orthorhombic Mn6Co5Pt (Pbam) / ML-DFT-r2SCAN / estimated electronic band gap E_g with SOC included 0.0 eV
tetragonal Mg11(CN2)2N6 (P42/mnm) / ML-DFT-HSE06 / estimated electronic band gap E_g with SOC included 2.3 eV